Estimates, from a fitted model

If I recall correctly, Ag3SBr0.62I0.38 has an ML-estimated forbidden gap of 1.31 electron-volts.

Recall: the ML-estimated forbidden gap of Zn2AgGaS4 is 2.7 electron volts.

The tabulated ML-estimated enthalpy of formation of In7Se10 is -0.61 eV/atom.

-- ML-estimated electronic dielectric constant of Na9PrCo2O8 is 3.11

In what follows, the ML-estimated band gap of Na1.1Li0.9AgSb [C2221, No. 20] is taken as 0.63 eV.

Among its properties, K2ZnSeO4 has an ML-estimated optical dielectric constant of 2.80.

% Ga4GeSe3 (I4/mmm, No. 139): ML-estimated formation enthalpy = -0.86 eV/atom

// Na8TiCdSiAs6: ML-estimated thermal conductivity is 1.11 W/(m K)

By comparison, the ML-estimated thermal conductivity k of Tl4GeS3 (P4/ncc) is 2.0 W/(m K).

RbYCdSe3 (Cmcm, No. 63) exhibits an ML-estimated E_g of 2.44 eV.

In Na3SbTe3, ML-estimated E_g is 1.6 eV.

% RbNb0.4Sb0.6Se2O7: ML-estimated band gap energy = 4.39 electronvolts